crystal & symmetry & theory & remark & highest-frequency Γ mode without LO–TO splitting [cm⁻¹] \\
\hline
Na$_7$LiTl$_7$AgO$_8$ & P6$_3$mc & ML-DFT-r2SCAN & without LO-TO splitting & 543 \\
Sr2VO3 & P-3m1 & ML-r2SCAN+U & without LO-TO splitting & 492 \\